formula & symmetry & case & functional & predicted surface bandgap Eg [eV] \\
\hline
triclinic CoAl2GeN4 & P-1, no. 2 & (001) surface & ML-r²SCAN & 1.2 \\